Learned estimates of DFT results for possibly hypothetical materials (not simulated directly)

hexagonal Al4NbMgO9 in P-62m by ML-r2SCAN → enthalpy of formation -3.09 eV per atom